These notes report only estimates from a machine-learned model of what the named methods would give, not calculations or measurements. Some random noise has been added.

The predicted neutral-pair binding energy (positive when the pair is more stable than its separate neutral parts) for a single Mn atom replacing Ca and the Cr interstitial side by side in fluorite CaF2, using estimated HSE06, is 4.4 eV.
The short answer is that the estimated HSE06 pair binding strength (energy by which the neutral pair lies below its separate neutral constituents) for the nearest-neighbour configuration of P substituting for O and Br substituting for O in LaAlO3 (R-3c) is 3.7 eV.
Evaluating the pairwise binding energy for the nearest-neighbour configuration of a single Sb atom replacing S and a single Hf atom replacing Mo in bulk 2H-MoS2 (remark: all defects neutral) with estimated HSE06 gives -0.2 eV.
Within estimated HSE06, the neutral-state binding energy for the defect formed when the As vacancy captures the Ti interstitial in AlAs comes to about 2.4 eV.
The estimated HSE06 pair binding strength (energy by which the neutral pair lies below its separate neutral constituents) for C at a site normally held by Y adjacent to an interstitial Mo atom in bixbyite Y2O3 is 5.0 eV.
[estimated HSE06] The binding energy for ZnO (P63mc) with the O interstitial sitting right next to an interstitial Cl atom (remark: all defects neutral) is about 1.04 eV.
Result for a pair of adjacent defects in zinc-blende BAs comprising an extra vanadium atom between lattice sites and Cr at an interstitial site, estimated HSE06 level, neutral-pair binding energy (positive when the pair is more stable than its separate neutral parts): about 1.1 eV.
The estimated HSE06 prediction for the pairing energy (isolated neutral defects minus neutral pair, positive if bound) of an interstitial Mn atom immediately neighbouring the Ti_i defect in ZnSe is 2.91 eV.
Using estimated HSE06, we find that the pair binding energy (neutral charge states, negative if unbound) for the Mo interstitial and a single Sc interstitial on neighbouring sites in zinc-blende CdTe is 1.2 eV.
Note on the Ni interstitial directly beside interstitial S in GaSb: binding energy (energy released when two neutral defects form a neutral pair) with estimated HSE06 is 1.18 eV.
Method: estimated HSE06; property: pair binding energy; structure: an interstitial N atom as a nearest neighbour of one Sb atom in place of a host Si atom in 4H-SiC (remark: all defects neutral); value: 1.9 eV.
Evaluating the pair stabilization energy (energy saved by combining two neutral defects into a neutral complex) for substitutional Ta on the Zr site next to the Pd interstitial in zircon, ZrSiO4 with estimated HSE06 gives 0.8 eV.
In this work, the defect-pair binding energy for the 1NN complex of an extra Cr atom between lattice sites with an interstitial O atom in SnO2 (P42/mnm) (remark: all defects neutral) at the estimated HSE06 level is 3.10 eV.
In estimated HSE06, the neutral binding energy (referenced to the two isolated neutral defects, positive if pairing is favoured) associated with HfO2 (P21/c) containing a single Ca atom replacing Hf and the Mn_i defect as nearest neighbours is about 5.98 eV.
In the estimated HSE06 description of monolayer MoTe2 with a single Sc atom replacing Te sitting right next to Zr occupying one Te site (remark: all defects neutral), the binding energy is about 0.8 eV.
With exchange and correlation described by estimated HSE06, the binding energy for a single Cl atom replacing As adjacent to the Hf_i defect in AlAs (F-43m) (remark: all defects neutral) is 0.1 eV.
